These calculated values have been blurred a little, so none is exact.

The approximate DFT (r2SCAN) number for the segregation energy E_seg from the GaN interior of Cu as an interstitial at the interface of Al0.25Ga0.75N on GaN(0001) (2.85×10¹⁴ per cm²) is -0.02 eV.
We report the approximate hybrid DFT (HSE06) segregation energy E_seg from the In0.5Al0.5As interior for the In0.5Al0.5As/InP(001) heterojunction with an interfacial Cl interstitial (1.43×10¹⁴/cm²) (remark: a nearly equal site gives another shift) as 0.09 eV.
Note on the complex formed by B-site C and N-site C in c-boron nitride (remark: at or just beyond a band edge in HSE06): transition level (0/-2) above E_v with approximate DFT (r2SCAN) is 5.12 eV.
If you need the acceptor ionization energy (0/-1) for the complex formed by B on a lattice site and Se on a lattice site in diamond cubic silicon (remark: at or just beyond a band edge in HSE06), approximate hybrid DFT (HSE06) gives 0.94 eV.
For the complex formed by N-site C and the O interstitial in β-silicon nitride (P6_3/m, hexagonal), approximate PBE0 gives the acceptor ionization energy (0/-1) as about 1.4 eV.
The table lists the approximate PBE0 transition level (+6/+4) above E_v for the complex formed by Hf-site Ca and O-site S in m-hafnium dioxide (remark: the host may rearrange around Ca_Hf–S_O(+6); Ca_Hf–S_O(+6) may not be converged; Ca_Hf–S_O(+4) may not be converged) as 0.88 eV.
